Estimated by a model fitted to DFT

1. lithium tantalum oxide LiTaO3 [R3c], interstitial Co diffusion, rhombohedral, 2+ charge state: surrogate r2SCAN migration barrier 1.86 eV
2. wurtzite AlN [P63mc], In on Al's site next to interstitial N: ML-predicted HSE06 binding energy (positive if bound) for In_Al (q = 0) + N_i (q = 0) -> (In_Al-N_i) (q = 0) -0.12 eV